Calculated results with some random noise added

Q: What does approximate HSE06 give for a complex of S substituting for C and As occupying one Si site at nearest-neighbour separation in 4H-SiC?
A: The charge-neutral pair binding energy is 0.85 eV.

Q: What does approximate HSE06 give for Hf substituting for Al next to Zn at an Al site in wurtzite AlN?
A: The complex binding energy with E_F at the conduction band's bottom is 0.44 eV.